Estimates, from a fitted model

Columns: ML-estimated forbidden gap [eV]; ML-estimated rigidity [gigapascals]; ML-estimated formation energy [eV/at.]; ML-estimated highest phonon frequency ω_max [cm^-1]
Cu9SrNa2As6O26: 2.53 37.1 -1.42 939
Bi3Al4S10: 1.72 21.1 -0.88 490
KCd0.8Si0.2Sn: 0.44 12.7 -0.22 277
LiCaBi: 0.65 26.9 -0.89 321
K3Ga3Si7S20: 3.72 15.3 -1.04 601
NdYCuS3: 1.85 35.7 -1.91 301
RbNi2BSe3Br2: 1.67 9.9 -0.69 755
In0.78Te2CuAl0.22: 1.18 20.5 -0.36 288
Ba3F3BiS3: 1.92 25.5 -2.67 361
As2Cd4Cl3: 1.91 13.9 -0.74 262
ReMg2Rb8H19: 2.84 10.9 -0.28 1673
Ce6In2Sn4GeS20: 1.75 24.8 -1.46 376
BaPbSr3O6: 2.47 46.0 -2.57 562
Mg0.05TbCo0.95O2.968: 1.40 96 -2.66 677
Mg0.92Ca0.08Se: 4.29 38.7 -1.58 276
Zn3LaNaK2S6: 3.26 19.1 -1.45 361
CsHf0.09W1.91O6: 3.07 45.1 -2.32 987
Ba2Co0.04Ni0.96S6H6: 2.42 13.7 -0.89 2260
Nb3Sr2KO10: 3.36 58 -3.05 874
RhP4: 0.43 97 -0.55 503
Be2MnHN4: 2.20 63 -0.55 1949
Mg0.3Cd0.7Sb: 0.56 19.8 -0.16 217
Cu2GdInTe5: 0.61 18.9 -0.63 197
Na2HfO3 (C2/c): 5.67 57 -2.91 596
AgSb0.5As0.5Se2: 0.99 18.1 -0.17 208
Na2SnGeHg3S8: 2.55 12.3 -0.59 417
AgScCdSe3: 1.50 19.9 -1.02 247
Er2TeO2 (P-3m1, No. 164): 2.09 45.8 -3.24 480
HoTlSe2: 1.50 24.1 -1.51 165
Ga0.8Sr0.2C12O5: 2.97 10.1 -0.30 2286
Er2Zn0.75Cd0.25S4: 2.65 29.2 -1.93 357
BaAl2Si1.6Sn0.4O8: 5.88 41.6 -3.25 1103